| Formula | Theory | Remark | Ideal work of separation [J/m²] |
|---|---|---|---|
| Pd(111) on WSi-ended W5Si3(110) (W5Si3 structure) | ML-r2SCAN+rVV10 | this method failed a lab check | 4.95 |
| Cu(111)–SiO2(101) (α-cristobalite type) interface | ML-r2SCAN+rVV10 | this method failed a lab check | 0.31 |
| Ag(111)–wurtzite-structured AlN(11−20) interface | ML-r2SCAN+rVV10 | this method failed a lab check | 1.19 |
| Ag(111)–rock salt-structured TaC(001) interface | ML-r2SCAN+rVV10 | this method failed a lab check | 1.69 |
| NiAl(110)–wolframite-structured MgWO4(010) interface | ML-r2SCAN+rVV10 | this method failed a lab check | 0.62 |
| V(110) on MoSi-ended Mo3Si(001) (A15 structure) | ML-r2SCAN+rVV10 | this method failed a lab check | 4.87 |
| CoAl(110)–B-terminated CuAl2-structured Ta2B(001) interface | ML-r2SCAN+rVV10 | this method failed a lab check | 4.36 |
| Cr(110) on BeO(10−10) (wurtzite structure) | ML-r2SCAN+rVV10 | this method failed a lab check | 1.05 |
| Ti(0001)–fluorite-structured SrF2(111) interface | ML-r2SCAN+rVV10 | this method failed a lab check | 0.85 |
| Tl(0001)–zircon-structured ZrSiO4(100) interface | ML-r2SCAN+rVV10 | this method failed a lab check | 0.47 |
| Al3Sc(111)–Sr-terminated orthorhombic perovskite-structured SrSnO3(010) interface | ML-r2SCAN+rVV10 | this method failed a lab check | 1.02 |
| Nb(110)–wurtzite-structured BeO(10−10) interface | ML-r2SCAN+rVV10 | this method failed a lab check | 1.08 |